Surrogate-model predictions

According to ML-predicted HSE06, the Ta<sub>Hf</sub>–Nb<sub>Hf</sub> complex in monoclinic hafnium oxide (space group P2<sub>1</sub>/c) has a binding energy (positive if they attract) (Nb_Hf(-1) + Ta_Hf(0) → Nb_Hf–Ta_Hf(-1)) of 0.14 eV.
According to ML-estimated HSE06, the Zn<sub>Zr</sub>–In<sub>Hf</sub> complex in monoclinic ordered Hf<sub>0.5</sub>Zr<sub>0.5</sub>O<sub>2</sub> (space group Pc) (ordered alloy) has a binding energy (positive if they attract) (between neutral defects) of 0.77 eV.
According to ML-HSE06, B on C's site next to interstitial F in C (space group Fd-3m) has a binding energy (positive if they attract) (B_C(-1) + F_i(-1) → B_C–F_i(-2)) of -1.4 eV.
According to estimated HSE06, the Sn<sub>C</sub>–Mg<sub>Si</sub> complex in 4H-silicon carbide has a binding energy (positive if they attract) (Mg_Si(0) + Sn_C(+1) → Mg_Si–Sn_C(+1)) of 2.36 eV.